{"formula": "AlMn3(FTeO3)6(TeO3)2", "sg": "R-3", "xc": "ML-r2SCAN+U", "magnetic moment [μB/atom]": 0.009}